Ti$_3$Pd$_4$Al in Pmma, no. 51 by ML-r²SCAN -> Θ$_D$ 324 K
Sr$_5$As$_2$S$_2$ in C2/m, no. 12 by ML-r²SCAN -> max. polar LO freq. 264 1/cm